* C15H17NO2 (space group P21): ML-DD-RSH-CAM with spin-orbit coupling estimated energy band gap 6.35 eV
* Cs3InP2 (space group P21/c): ML-r2SCAN+rVV10 shear modulus μ 6.6 GPa
* a-Ti36Te43S21: ML-r2SCAN+rVV10 (remark: a learned potential made the glass) gravimetric density 4.78 g/cc
* Cu(111)/pseudobrookite-structured Ta3N5(110): ML-r2SCAN+rVV10 with HSE06 band edges Schottky barrier Φ_n 0.34 eV
* PdSb2La4F20 (space group I-4): ML-r2SCAN+rVV10 effective mass of holes 22.2 m_e
* Hf2NbTe (space group P4/mmm): ML-r2SCAN meta-GGA shear modulus μ 48.6 GPa
* tetragonal InGaP2(100) [zincblende (110)]/tetragonal MgF2(110) junction: ML-r2SCAN+rVV10 with HSE06 band edges hole barrier from InGaP2 into MgF2 5.99 eV
* Na2Sr3PaTe6 (space group C2/m): ML-r2SCAN+rVV10 m_e* 5.9 m_e